Estimated by a model fitted to DFT

{"formula": "Sr(111)–anti-CdI2-structured Nb2C(01−12) interface", "xc": "ML-estimated r2SCAN+rVV10", "remark": "this method has passed no lab check, and failed one on pairs that react", "work of separation W_sep [J/m²]": 1.79}
{"formula": "V(110) on PbWO4(001) (scheelite structure)", "xc": "ML-estimated r2SCAN+rVV10", "remark": "this method failed a lab check: a work of adhesion's change between two substrates", "work of separation W_sep [J/m²]": 2.58}
{"formula": "cubic MgAu(100) on tetragonal PdS(001)", "xc": "ML-estimated r2SCAN+rVV10", "remark": "this method failed a lab check: work of separation", "work of separation W_sep [J/m²]": 2.67}
{"formula": "emplectite BiCuS2(001) on orthorhombic CaH2(011)", "xc": "ML-estimated r2SCAN+rVV10", "work of separation W_sep [J/m²]": 1.17}
{"formula": "cubic LaSb(100) on cubic HfPdSn(100)", "xc": "ML-estimated r2SCAN+rVV10", "remark": "this method failed a lab check: work of separation", "work of separation W_sep [J/m²]": 2.15}
{"formula": "AuCu3-type TmIn3(100) on cubic ScPtSb(110)", "xc": "ML-estimated r2SCAN+rVV10", "remark": "this method failed a lab check: work of separation", "work of separation W_sep [J/m²]": 1.92}
{"formula": "hexagonal La(0001) on β-WP2(021)", "xc": "ML-estimated r2SCAN+rVV10", "work of separation W_sep [J/m²]": 3.23}
{"formula": "Fm-3m ThSe(100) on P6/mmm YCu5(0001)", "xc": "ML-estimated r2SCAN+rVV10", "work of separation W_sep [J/m²]": 1.85}
{"formula": "R3m MoS2(0001) on Cmcm Sr2Ta2O7(010)", "xc": "ML-estimated r2SCAN+rVV10", "work of separation W_sep [J/m²]": 0.36}
{"formula": "hexagonal Mg(10-11) on hexagonal Mo2GaC(0001)", "xc": "ML-estimated r2SCAN+rVV10", "work of separation W_sep [J/m²]": 3.05}
{"formula": "orthorhombic FeAl3Si2(100) on cubic ZrO2(111)", "xc": "ML-estimated r2SCAN+rVV10", "remark": "this method failed a lab check: work of separation", "work of separation W_sep [J/m²]": 1.18}
{"formula": "In(101)–ζ-Fe2N-structured V2C(111) interface", "xc": "ML-estimated r2SCAN+rVV10", "remark": "this method has passed no lab check, and failed one on pairs that react", "work of separation W_sep [J/m²]": 2.46}
{"formula": "Ba(110)–Ca-terminated orthorhombic perovskite-structured CaTiO3(010) interface", "xc": "ML-estimated r2SCAN+rVV10", "remark": "this method failed a lab check: a work of adhesion's change between two substrates", "work of separation W_sep [J/m²]": 0.53}
{"formula": "bcc Li(110) on tetragonal SrNb4O6(001)", "xc": "ML-estimated r2SCAN+rVV10", "work of separation W_sep [J/m²]": 1.67}
{"formula": "Fm-3m Mg2Si(111) on P-3m1 SnSe2(0001)", "xc": "ML-estimated r2SCAN+rVV10", "work of separation W_sep [J/m²]": 0.73}
{"formula": "fcc Rh(111) on rhombohedral ZnPtF6(01-12)", "xc": "ML-estimated r2SCAN+rVV10", "remark": "this method failed a lab check: work of separation", "work of separation W_sep [J/m²]": 0.86}